## Fr3Ba3Nb3Si2S16 (space group Pm)
ML-r2SCAN+rVV10 results
zero point energy: 38.2 meV/atom

## GeTiO4 (space group I-4m2)
ML-DFT (r2SCAN) results
zero point energy: 78 meV/atom

## Zn2TiPbO6 (zinc titanium lead oxide) (space group Fm-3m)
ML-DFT (r2SCAN) results
zero point energy: 58.4 meV/atom

## MnTiIrO6 (manganese titanium iridium oxide) (space group P-31c)
ML-r2SCAN+U results
zero point energy: 68.4 meV/atom